Learned estimates of DFT results:

We ran ML-r2SCAN meta-GGA on NbV2Au2 (I4/mmm, no. 139) and found that its r2SCAN plasma frequency is 3.2 eV. We ran ML-HSE06 hybrid DFT on the Al_Sn defect in ordered MgSn0.5Ge0.5N2 (Pmn21, no. 31) (remark: further charges may be stable) and found that its (0/-1) defect level above the top of the valence band is 0.7 eV. When Cs8YIn3Cu4Br24 (P-1, no. 2) is calculated with ML-r²SCAN+rVV10, the ΔEf is -1.4 eV atom⁻¹. When amorphous Ge29Sc59Se12 is calculated with ML-r²SCAN+rVV10 (remark: a learned potential made the glass), the energy of formation from the elements is -0.9 eV atom⁻¹. When ordered Cd0.8Zn0.2Te (R3m, no. 160) is calculated with ML-HSE06 hybrid DFT, the ΔEf is -0.6 eV atom⁻¹. We ran ML-r²SCAN+U and HSE06 on Ti5V2FeO15 (P-42m) and found that its εs is 84. When AuTe2I (Pmma, no. 51) is calculated with ML-r²SCAN+rVV10, the predicted band gap is 0.0 eV. We ran ML-r²SCAN+U on FeMoSeO6 (P42nm) (remark: without LO-TO splitting) and found that its top zone-centre optical mode is 856 cm^-1. We ran ML-r2SCAN meta-GGA on ThZr3S8 (P-3m1, no. 164) and found that its high-frequency dielectric constant is 7.2. We ran ML-r2SCAN meta-GGA on RbDyMoAsO4F7 (P-1) (at 300 K) and found that its κL (isotopically pure) is 0.7 W m-1 K-1. We ran ML-HSE06 hybrid DFT on Rb3Mg2CdF9 (P-3m1) and found that its predicted band gap is 7.6 eV. We ran ML-r²SCAN+rVV10 on a film of Ni(001) on Si-terminated W5Si3-structured W5Si3(110) (remark: this method failed a lab check) and found that its ideal work of separation (W_sep) is 4.3 J/m2.